The numbers that follow are not calculations or measurements: all are machine-learned estimates of what the specified method would give. Some random noise has been added.

The table lists the surrogate r2SCAN bulk-to-interface segregation energy for an interstitial Fe atom at the interface of Pt3In on Si(110) (remark: an idealized interface) as about -1.65 eV.
Here the interfacial segregation energy (energy at the preferred interface site, taking the semiconductor interior as zero) for substitutional Al at the boundary between Si(110) and a film of ZrSi (FeB type) (remark: an idealized interface) is given by surrogate r2SCAN as -0.93 eV.
The surrogate r2SCAN result for the interface segregation energy (lowest-energy interface site minus semiconductor bulk site) of interstitial Li placed at the NbB (relaxed from COD 1511254)-on-Si(111) interface (remark: an idealized interface) is -1.0 eV.
Note on the F_i defect at the interface between Pd and SiGe(110) (remark: an idealized interface): segregation energy with surrogate r2SCAN is about -0.85 eV.
We consider a single As atom replacing Si at an interface site in the ScRh3/Si(001) stack (remark: an idealized interface), for which the surrogate r2SCAN segregation energy (final minus initial energy as the dopant leaves the semiconductor interior for the best interface site) is -0.7 eV.
The surrogate r2SCAN segregation energy (best interface site versus semiconductor bulk, negative values favour pile-up) for an interface between LaGe (relaxed from COD 7222537) and Si(110) containing a single Ru interstitial (remark: an idealized interface) is about -2.90 eV.
The segregation energy (best interface site versus semiconductor bulk, negative values favour pile-up) obtained with surrogate r2SCAN for an extra Ta atom between lattice sites at the buried interface of Mo3Ge-covered Si(111) (remark: an idealized interface) is -2.6 eV.
With surrogate r2SCAN, the segregation energy (energy change on moving the dopant from inside the semiconductor to its most stable interface site) for a substitutional Al atom at the interface of Si(110) with an overlayer of TiAl (L10) (remark: an idealized interface) is -1.43 eV.
The interface segregation energy (lowest-energy interface site minus semiconductor bulk site) for the B interstitial at the junction of VCoSi and SiGe(110) (remark: an idealized interface), according to surrogate r2SCAN, is about -4.22 eV.
For the P-on-Ge substitution in the interfacial region of Er3Si5 (AlB2 type with ordered vacancies)/Ge(001) (remark: an idealized interface), the surrogate r2SCAN solute segregation energy (energy with the dopant at its preferred interface site less that with it in the semiconductor) is about -1.7 eV.
